## rhombohedral Ni3S2(10-11)/hexagonal Al5C3N(0001) interface
ML-r2SCAN+rVV10 with HSE06 band edges results
remark: this method failed a lab check
EF − Ev at the interface: 1.02 eV

## Na2Ho2SnTeS3O18 (Pnn2, #34)
ML-HSE06+D3 results
average volume per atom: 13.1 Å³/atom

## Cu17SbSe3S12 (I4, #79)
ML-r2SCAN results
cohesive energy per atom with spin-orbit coupling (SOC): 3.59 eV per atom

## Sr2Ca3Ga4FePt9 (Fmm2, #42)
ML-r2SCAN results
CIELAB lightness: 79.0